Surrogate-model predictions

Calculations on P63/mmc Ta2AlC(0001) on Fd-3m PrPt2(111) with ML-estimated r2SCAN+rVV10 yield a work of separation W_sep of 4 J m⁻². Calculations on monoclinic BiVO₄(010) covered by L12 ThRh₃(100) with ML-estimated r2SCAN+rVV10 (remark: this method failed a lab check: work of separation) yield a work of separation W_sep of 1.8 J m⁻². Calculations on P-6m2 WN(10-12) on Pm-3m HfIr3(111) with ML-estimated r2SCAN+rVV10 yield a work of separation W_sep of 5.6 J m⁻². With ML-estimated r2SCAN+rVV10, we obtain for Fm-3m Th(100) on F-43m HfPdSn(100) (remark: this method failed a lab check: work of separation) a work of separation W_sep of 2.6 J m⁻². Calculations on I4/mmm Pt2Si(101) on Fm-3m CeO2(110) with ML-estimated r2SCAN+rVV10 (remark: this method failed a lab check: work of separation) yield a work of separation W_sep of 1.1 J m⁻². Calculations on tetragonal W₂B(001) covered by face-centered cubic Rh(100) with ML-estimated r2SCAN+rVV10 yield a work of separation W_sep of 6.8 J m⁻². With ML-estimated r2SCAN+rVV10, we obtain for Pm-3m LuPd(100) on Fm-3m HfB12(100) a work of separation W_sep of 4.3 J m⁻². Calculations on P-421c Pd4S(110) on P63/mmc Hf(0001) with ML-estimated r2SCAN+rVV10 yield a work of separation W_sep of 5 J m⁻². With ML-estimated r2SCAN+rVV10, we obtain for rhombohedral PdCoO₂(011̄5) covered by β-MoTe₂(001) a work of separation W_sep of 1.2 J m⁻². Calculations on wurtzite-stannite Cu₂CdSiS₄(110) covered by orthorhombic ZnCl₂(110) with ML-estimated r2SCAN+rVV10 yield a work of separation W_sep of 0.3 J m⁻². Calculations on Fm-3m PbS(100) on P42/mnm CoF2(100) with ML-estimated r2SCAN+rVV10 yield a work of separation W_sep of 0.4 J m⁻². Calculations on cubic CdS(110) covered by tetragonal Mo₅Si₃(110) with ML-estimated r2SCAN+rVV10 (remark: this method failed a lab check: work of separation) yield a work of separation W_sep of 2 J m⁻². With ML-estimated r2SCAN+rVV10, we obtain for cubic HgF₂(111) covered by C11b TaNi₂(110) (remark: this method failed a lab check: work of separation) a work of separation W_sep of 3.2 J m⁻². With ML-estimated r2SCAN+rVV10, we obtain for cubic ZnSe(100) covered by tetragonal BaSrTi₂O₆(110) [perovskite (100)] a work of separation W_sep of 1.1 J m⁻². Calculations on cubic AcH₂(111) covered by tetragonal NbPd₃(112) with ML-estimated r2SCAN+rVV10 yield a work of separation W_sep of 2.6 J m⁻². With ML-estimated r2SCAN+rVV10, we obtain for hexagonal Ru₇B₃(101̄0) covered by monoclinic NbTe₂(101̄) a work of separation W_sep of 2.2 J m⁻². With ML-estimated r2SCAN+rVV10, we obtain for rhombohedral Bi₃Se₄(0001) covered by orthorhombic IrGe(011) a work of separation W_sep of 1.1 J m⁻². With ML-estimated r2SCAN+rVV10, we obtain for cubic RuSe₂(100) covered by cubic Yb(100) (remark: this method failed a lab check: work of separation) a work of separation W_sep of 2 J m⁻². With ML-estimated r2SCAN+rVV10, we obtain for cubic GaP(110) covered by cubic AlAs(110) a work of separation W_sep of 2.1 J m⁻². With ML-estimated r2SCAN+rVV10, we obtain for Pm-3m HfIr3(100) on I4/mmm TiH2(101) a work of separation W_sep of 4.4 J m⁻². Calculations on orthorhombic Pb₃O₄(100) covered by cubic HfO₂(110) with ML-estimated r2SCAN+rVV10 yield a work of separation W_sep of 1 J m⁻². Calculations on orthorhombic Si₂N₂O(100) covered by monoclinic Pt₃Si(111̄) with ML-estimated r2SCAN+rVV10 (remark: this method failed a lab check: work of separation) yield a work of separation W_sep of 2.7 J m⁻². With ML-estimated r2SCAN+rVV10, we obtain for hexagonal V₂AlC(0001) covered by orthorhombic YGe(010) a work of separation W_sep of 3.7 J m⁻². Calculations on Pb(111)/Ni₂Si(100) with ML-estimated r2SCAN+rVV10 (remark: this method has passed no lab check, and failed one on pairs that react) yield a work of separation W_sep of 1.8 J m⁻². Calculations on W(110)/Pd-terminated PdCoO₂(0001) with ML-estimated r2SCAN+rVV10 (remark: this method has passed no lab check, and failed one on pairs that react) yield a work of separation W_sep of 6 J m⁻². With ML-estimated r2SCAN+rVV10, we obtain for R-3m KTbS2(10-14) on Pnma LaScO3(001) a work of separation W_sep of 0.9 J m⁻². With ML-estimated r2SCAN+rVV10, we obtain for cubic Fe₄N(100) covered by face-centered cubic Au(100) a work of separation W_sep of 3.9 J m⁻². With ML-estimated r2SCAN+rVV10, we obtain for hexagonal YGa₂(0001) covered by cubic TiC(100) a work of separation W_sep of 2.3 J m⁻². Calculations on rutile-type IrO₂(101) covered by bct In(101) with ML-estimated r2SCAN+rVV10 yield a work of separation W_sep of 2.3 J m⁻². With ML-estimated r2SCAN+rVV10, we obtain for olivine-type BeAl₂O₄(100) covered by cubic HfRu(110) (remark: this method failed a lab check: work of separation) a work of separation W_sep of 2.6 J m⁻². Calculations on P21/m Ta2Se3(10-1) on P6222 TaGe2(10-10) with ML-estimated r2SCAN+rVV10 yield a work of separation W_sep of 1.4 J m⁻². Calculations on monoclinic TiO(201) covered by cubic FeCo(110) with ML-estimated r2SCAN+rVV10 yield a work of separation W_sep of 3.3 J m⁻².